# Predictions of a model fitted to DFT for materials that may not exist (not first-principles results)

tetragonal PtS (101) on cubic BP (110) by ML-r2SCAN+rVV10 (remark: this method failed a lab check) → ideal work of separation 1.5 J/m2
tetragonal Bi2OS2 (001) on cubic MgSe2 (100) by ML-r2SCAN+rVV10 (remark: this method failed a lab check) → ideal work of separation 0.4 J/m2
cubic Ge (110) on TiO2 (100) (P42/mnm) by ML-r2SCAN+rVV10 (remark: this method failed a lab check) → ideal work of separation 0.7 J/m2
tetragonal Ni3P (110) on orthorhombic ScAlN2 (110) [wurtzite (10-10)] by ML-r2SCAN+rVV10 (remark: this method failed a lab check) → ideal work of separation 2.2 J/m2
cubic LiBr (100) on hexagonal InGaO3 (10-12) by ML-r2SCAN+rVV10 (remark: this method failed a lab check) → ideal work of separation 0.7 J/m2
hexagonal NbN (10-10) on cubic Ir3Ge7 (100) by ML-r2SCAN+rVV10 (remark: this method failed a lab check) → ideal work of separation 1.6 J/m2
ε-GaSe (0001) on monoclinic BiVO4 (010) by ML-r2SCAN+rVV10 (remark: this method failed a lab check) → ideal work of separation 0.3 J/m2
P42/mnm TiO2(110) on Fm-3m Li2S(111) by ML-r2SCAN+rVV10 (remark: this method failed a lab check) → ideal work of separation 0.5 J/m2
cubic Laves phase YPt2 (111) on hexagonal C (0001) by ML-r2SCAN+rVV10 (remark: this method failed a lab check) → ideal work of separation 1.1 J/m2
orthorhombic VB (010) on cubic Si (111), fit 3 by ML-r2SCAN+rVV10 (remark: this method failed a lab check) → ideal work of separation 4.0 J/m2
GaSe (0001) (P63/mmc) on rhombohedral GeSb2Te4 (0001) by ML-r2SCAN+rVV10 (remark: this method failed a lab check) → ideal work of separation 0.2 J/m2
tetragonal TiAlN2 (001) [rock salt (100)] on trigonal CaMg2As2 (0001) by ML-r2SCAN+rVV10 (remark: this method failed a lab check) → ideal work of separation 1.1 J/m2
P21/m ZrS3(001) on Fm-3m PbSe(100) by ML-r2SCAN+rVV10 (remark: this method failed a lab check) → ideal work of separation 0.3 J/m2
orthorhombic BaZnOS (010) on chalcopyrite MgGeAs2 (001) by ML-r2SCAN+rVV10 (remark: this method failed a lab check) → ideal work of separation 0.7 J/m2
P63/m Nb3Se4(10-10) on Pn-3m SiC2N4(110) by ML-r2SCAN+rVV10 (remark: this method failed a lab check) → ideal work of separation 0.7 J/m2
Fm-3m Li2O(111) on P3121 Te(10-10) by ML-r2SCAN+rVV10 (remark: this method failed a lab check) → ideal work of separation 0.3 J/m2
Fm-3m TiN(100) on P-3m1 PtSe2(0001) by ML-r2SCAN+rVV10 (remark: this method failed a lab check) → ideal work of separation 1.0 J/m2
cubic TiN (100) on 4H-CdBr2 (0001) [4H polytype], fit 2 by ML-r2SCAN+rVV10 (remark: this method failed a lab check) → ideal work of separation 0.4 J/m2
hexagonal MoS2 (0001) on cubic GaN (100) by ML-r2SCAN+rVV10 (remark: this method failed a lab check) → ideal work of separation 0.7 J/m2
P63/mmc Zr3Al3C5(0001) on R3m GeTe(11-20) by ML-r2SCAN+rVV10 (remark: this method failed a lab check) → ideal work of separation 1.8 J/m2
P6/mmm YSi2(10-10) on Pnma Fe3C(110) by ML-r2SCAN+rVV10 (remark: this method failed a lab check) → ideal work of separation 3.4 J/m2
rock-salt KF (100) on orthorhombic TlI (010) by ML-r2SCAN+rVV10 (remark: this method failed a lab check) → ideal work of separation 0.2 J/m2
hexagonal WSe2 (0001) on cubic Li3Sb (111) by ML-r2SCAN+rVV10 (remark: this method failed a lab check) → ideal work of separation 0.5 J/m2
TiO2 (112) (I41/amd) on tetragonal Ga2AsP (001) [zincblende (100)], fit 4 by ML-r2SCAN+rVV10 (remark: this method failed a lab check) → ideal work of separation 0.7 J/m2